ML-r²SCAN+rVV10 predicts that CuZn(110) on MgCO3(10−14) (calcite structure) (remark: this method failed a lab check) has a work of separation of 0.4 J m-2.